{"compound": "trigonal Ce₂InCo₁₀Cu₄Ge₇", "space_group": "P3m1", "method": "ML-DFT (r2SCAN)", "optical absorption per unit volume of a small spherical particle in water between 700 and 1350 nm [μm²/μm³]": 4.88}
{"compound": "Sc8Ge3PS4", "space_group": "R-3m", "method": "ML-DFT (r2SCAN)", "optical absorption per unit volume of a small spherical particle in water between 700 and 1350 nm [μm²/μm³]": 6.33}
{"compound": "tetragonal TiNiRh₄Zn₂", "space_group": "P4/mmm", "method": "ML-DFT (r2SCAN)", "optical absorption per unit volume of a small spherical particle in water between 700 and 1350 nm [μm²/μm³]": 3.18}
{"compound": "cubic Y₃Ga₁₂Ru₄Pt₃Rh₁₈", "space_group": "F4̄3m", "method": "ML-DFT (r2SCAN)", "optical absorption per unit volume of a small spherical particle in water between 700 and 1350 nm [μm²/μm³]": 4.01}